non-crystalline Al$_{0.43}$Hf$_{0.37}$Ti$_{0.2}$O$_{1.78}$ / ML-DFT (r2SCAN) (remark: a learned potential made the glass) / zero-frequency dielectric constant: 16
non-crystalline Ta$_{0.56}$P$_{0.36}$Si$_{0.08}$O$_{2.46}$ / ML-DFT (r2SCAN) (remark: a learned potential made the glass) / zero-frequency dielectric constant: 11
non-crystalline zirconium barium oxynitride (Zr$_{0.6}$Ba$_{0.4}$O$_{1.307}$N$_{0.195}$) / ML-DFT (r2SCAN) (remark: a learned potential made the glass) / zero-frequency dielectric constant: 19
non-crystalline MgZnO$_x$ (Mg:Zn = 86:14) / ML-DFT (r2SCAN) (remark: a learned potential made the glass) / zero-frequency dielectric constant: 10
amorphous Sn66Ga19Sb11Ti4 oxide / ML-DFT (r2SCAN) (remark: a learned potential made the glass) / zero-frequency dielectric constant: 14
amorphous Sn52Al35Sb13 oxide / ML-DFT (r2SCAN) (remark: a learned potential made the glass) / zero-frequency dielectric constant: 13
amorphous Ge22Se48S30 / ML-DFT (r2SCAN) (remark: a learned potential made the glass) / zero-frequency dielectric constant: 6.6
amorphous N60Zr40 at 2.884 g/cm³ / ML-DFT (r2SCAN) (remark: a learned potential made the glass) / zero-frequency dielectric constant: 22
non-crystalline Sr$_{0.45}$La$_{0.25}$Hf$_{0.24}$Al$_{0.06}$O$_{1.4}$ / ML-DFT (r2SCAN) (remark: a learned potential made the glass) / zero-frequency dielectric constant: 17
non-crystalline Al$_{0.91}$Ti$_{0.09}$O$_x$ / ML-DFT (r2SCAN) (remark: a learned potential made the glass) / zero-frequency dielectric constant: 10
non-crystalline Ti$_{0.57}$Ba$_{0.43}$O$_{1.57}$ / ML-DFT (r2SCAN) (remark: a learned potential made the glass) / zero-frequency dielectric constant: 17
amorphous W46Sn43Sb11 oxide / ML-DFT (r2SCAN) (remark: a learned potential made the glass) / zero-frequency dielectric constant: 12
amorphous Mg46Ta37Hf9Fe8 oxide / ML-DFT (r2SCAN) (remark: a learned potential made the glass) / zero-frequency dielectric constant: 16
a-La17.4Hf12.9Pb4.9Si2.7O62.1 / ML-DFT (r2SCAN) (remark: a learned potential made the glass) / zero-frequency dielectric constant: 22
non-crystalline aluminum magnesium oxynitride (Al$_{0.91}$Mg$_{0.09}$O$_{0.624}$N$_{0.554}$) / ML-DFT (r2SCAN) (remark: a learned potential made the glass) / zero-frequency dielectric constant: 9
amorphous Sn52Te25Zr23 oxide / ML-DFT (r2SCAN) (remark: a learned potential made the glass) / zero-frequency dielectric constant: 16
amorphous Al73Si15B12 oxide / ML-DFT (r2SCAN) (remark: a learned potential made the glass) / zero-frequency dielectric constant: 7.2
non-crystalline Si$_{0.51}$Hf$_{0.49}$O$_x$ / ML-DFT (r2SCAN) (remark: a learned potential made the glass) / zero-frequency dielectric constant: 9
non-crystalline Se$_{0.47}$Ge$_{0.21}$Sb$_{0.16}$S$_{0.16}$ / ML-DFT (r2SCAN) (remark: a learned potential made the glass) / zero-frequency dielectric constant: 12
amorphous Ge52Al30W18 oxide / ML-DFT (r2SCAN) (remark: a learned potential made the glass) / zero-frequency dielectric constant: 6.7
non-crystalline Ti$_{0.46}$La$_{0.38}$Si$_{0.16}$O$_{1.81}$ / ML-DFT (r2SCAN) (remark: a learned potential made the glass) / zero-frequency dielectric constant: 21
amorphous As41Lu30Si29 oxide / ML-DFT (r2SCAN) (remark: a learned potential made the glass) / zero-frequency dielectric constant: 8
non-crystalline germanium yttrium oxynitride (Ge$_{0.82}$Y$_{0.18}$O$_{1.69}$N$_{0.147}$) / ML-DFT (r2SCAN) (remark: a learned potential made the glass) / zero-frequency dielectric constant: 10
amorphous Sb30Nb32Se38 / ML-DFT (r2SCAN) (remark: a learned potential made the glass) / zero-frequency dielectric constant: 23
non-crystalline Se$_{0.39}$Sb$_{0.34}$As$_{0.27}$ / ML-DFT (r2SCAN) (remark: a learned potential made the glass) / zero-frequency dielectric constant: 25
non-crystalline Se$_{0.76}$Ge$_{0.19}$Sb$_{0.05}$ / ML-DFT (r2SCAN) (remark: a learned potential made the glass) / zero-frequency dielectric constant: 9
amorphous Nb62Ta38 oxide / ML-DFT (r2SCAN) (remark: a learned potential made the glass) / zero-frequency dielectric constant: 22
non-crystalline Ta$_{0.64}$Hf$_{0.19}$Al$_{0.17}$O$_{2.23}$ / ML-DFT (r2SCAN) (remark: a learned potential made the glass) / zero-frequency dielectric constant: 16
amorphous Mn68Mg32 oxide / ML-DFT (r2SCAN) (remark: a learned potential made the glass) / zero-frequency dielectric constant: 12
amorphous Si95Sr5 oxynitride with 93% N / ML-DFT (r2SCAN) (remark: a learned potential made the glass) / zero-frequency dielectric constant: 9
amorphous Si61Fe22Al13Ti4 oxide / ML-DFT (r2SCAN) (remark: a learned potential made the glass) / zero-frequency dielectric constant: 5.6
non-crystalline Zn$_{0.52}$Ga$_{0.2}$W$_{0.14}$Mg$_{0.14}$O$_{1.38}$ / ML-DFT (r2SCAN) (remark: a learned potential made the glass) / zero-frequency dielectric constant: 13